Estimates, from a fitted model

For each compound: ML-estimated bandgap [eV]; ML-estimated static relative permittivity; ML-estimated highest zone-center phonon frequency [meV]; ML-estimated point of fusion [K]; ML-estimated formation enthalpy [eV/atom]
La8Bi2S15 = 1.7 29 39.7 1723 -2.01
K3GaB2O6 = 5.0 6.9 167 1273 -2.43
Al0.9Ga0.1N = 5.7 9 98.3 2468 -1.55
WCl2O2 (Pnma) = 3.2 10 127 722 -1.61
Mg2AgLa0.05In0.95S4 = 2.8 7.7 45.9 1406 -1.11
RbSiSe3 = 2.3 8 60.8 848 -0.93
H5HgC2SN6Cl = 3.4 6.7 437 451 0.08
Al0.58In0.42N (P63mc) = 3.1 10 94.8 2155 -0.94
ZnGa4P4S = 2.3 11 50.3 1648 -0.62
MgAg2GeS4 = 2.7 7.9 50.6 1169 -0.66
CaAl2Te4 = 2.1 13 44.0 1281 -0.95
Ag2Sb2SF6O4 = 3.7 10 118 597 -1.69
FeIn2SnS5 = 1.1 27 42.1 1174 -0.63
KNa2In9Sb4P6 = 0.75 18 37.7 950 -0.31
Nd2Ga0.3135In0.0165SbS5 = 1.8 24 45.8 1394 -1.59
BaAg2SnS3Se = 1.7 12 43.5 1156 -0.88
Zr2Tl2Se5 = 0.9 56 29.5 1339 -1.16
EuCuCrSe3 = 1.2 16 31.1 1287 -1.12
BiAlSSe2 = 1.1 32 51.7 1065 -0.71
Cs1.99K0.01TiAg2S4 = 2.5 9 50.9 1226 -1.13
MnPO4 = 2.4 8 140 1296 -2.34
CsCeSiS3.4Se0.6 = 2.8 9 71.6 1449 -1.75
Zn2CdS5 = 2.6 12 51.7 1076 -0.67
Cs2Hg3Te4Sn3S3 = 1.3 15 41.3 773 -0.51